Approximate values from a learned model for known or invented materials:

| compound | symmetry | system | method | remark | result |
|---|---|---|---|---|---|
| niobium(110)/TiO2-terminated barium titanate (001) interface | - | - | ML-r2SCAN+rVV10 with HSE06 band edges | - | electron barrier -0.1 eV |
| barium tungstate (001) deposited on cuprous oxide (110) | - | - | ML-r2SCAN+rVV10 | this method failed a lab check | work of separation 1.0 J/m² |
| Li2MnHfO4 | P21 | (11-2) surface | ML-r2SCAN+U | - | ionization potential 4.2 eV |
| tetragonal CsMnSb | P4/nmm | - | ML-HSE06 hybrid DFT | - | electronic permittivity 7.2 |
| ZnCdTe (31.25% Zn)–Zn₀.₁₈₇₅Cd₀.₅Mg₀.₃₁₂₅Te heterointerface, coherently strained to (001)-oriented Zn₀.₃₇₅Cd₀.₆₂₅Te | - | - | ML-HSE06 + SOC | this method failed a lab check | hole barrier from the first layer into the second 0.2 eV |
| orthorhombic Ca₃Mg₄Rh₄ | Immm | neutral rhodium-site vacancy, rhodium chemical potential at its upper limit | ML-r2SCAN meta-GGA | - | formation energy 0.9 eV |
| trigonal K₇Rb₁₄BeSiP₉ | P3̄m1 | - | ML-HSEsol | - | static dielectric constant 11 |
| ZnCdS (93.75% Zn)–GaAsP (68.75% P) heterointerface, coherently strained to (001)-oriented GaAs | - | - | ML-HSE06 + SOC | this method failed a lab check | hole barrier from the first layer into the second -1.2 eV |